# A fitted model's guesses for materials that may not exist (not simulated directly)

| Crystal | Symmetry | Case | Theory | Remark | Result |
|---|---|---|---|---|---|
| AlN (0001) with a MnPt3 overlayer | - | - | ML-r²SCAN | - | interface energy per unit area 2.20 J/m² |
| Rh | Fm-3m | dilute Co solute | ML-r²SCAN | - | enthalpy of solution from the pure element 0.16 eV |
| C7H5KO5S | #2 | - | ML-r2SCAN+rVV10 | - | estimated energy gap 3.70 eV |
| K6Si2O7 | #14 | Cl_O center, in the growth that favours it most | ML-r2SCAN with HSE06 band edges | further charges may be stable | formation energy ΔEf with the Fermi level at the center of the bandgap 1.59 eV |
| a-Ta21.2Hf5.7Ti3O70.2 | - | - | ML-r2SCAN+rVV10 | a learned potential made the glass | formation energy per atom -3.17 eV per atom |
| a-Hf27Ga7.6O65.4 | - | - | ML-r2SCAN+rVV10 | a learned potential made the glass | density (d) 8.69 g/cm³ |
| Sr8Ir2In | #143 | - | ML-r²SCAN | - | unscreened plasma frequency 1.64 eV |
| α-Ga2O3 (0001) with a VB overlayer | - | - | ML-r2SCAN with HSE06 band edges | this method failed a lab check | n-type barrier height 0.01 eV |